# Neural-network predictions for possibly hypothetical materials

the InAs/a-Mg<sub>0.8</sub>Ho<sub>0.2</sub>O<sub>0.94</sub>N<sub>0.1</sub> interface was studied in ML-r2SCAN with hybrid band edges (remark: a learned potential made the glass; this method failed a lab check; 4f levels left out), where its conduction-edge offset (Mg<sub>0.8</sub>Ho<sub>0.2</sub>O<sub>0.94</sub>N<sub>0.1</sub> relative to InAs) equals 2.63 eV.
Fm-3m BaO(100) on P63mc ZnO(11-20) was studied in ML-r2SCAN+rVV10 with HSE06 band edges, where its valence band offset (BaO relative to ZnO) equals 0.15 eV.
O on As's site in BaSr3Mg8As8 [P-3m1] was studied in ML-HSE06 (remark: further charges may be stable), where its (+/0) level relative to the valence band maximum equals 1.56 eV.
Y<sub>2</sub>Pd<sub>3</sub>Au<sub>4</sub> [C2/m, No. 12] was studied in ML-r2SCAN, where its E<sub>f</sub> equals -0.74 eV per atom.
amorphous Y38Al34Si24Ti4 oxide was studied in ML-HSE06 (remark: a learned potential made the glass), where its estimated bandgap with tail states equals 5.00 eV.
Fm-3m ThN(100) on R3m InSe(0001) was studied in ML-r2SCAN+rVV10 with HSE06 band edges (remark: this method failed a lab check), where its electron injection barrier equals 0.43 eV.
the GaSb/Cd<sub>0.8125</sub>Mg<sub>0.1875</sub>Se interface, strained to ZnTe (001) was studied in ML-HSE06 + SOC (remark: this method failed a lab check), where its valence band offset (GaSb relative to Cd<sub>0.8125</sub>Mg<sub>0.1875</sub>Se) equals 1.61 eV.
A neutral Te vacancy in AlSnTe3As7P [Cc] (Te-rich) was studied in ML-r2SCAN+rVV10, where its E<sub>form</sub> equals 1.11 eV.